Task: estimate the ML-hybrid DFT (HSE06) result for a-SiMgOxNy (Si:Mg = 66:34, O:N = 82:18) (remark: a learned potential made the glass).
Answer: estimated gap with tail states 4.56 eV

Q: What does ML-DFT (r2SCAN) give for Zn4AmO(BO3)3 (space group #3)?
A: The hole mass is 14.3 m_e.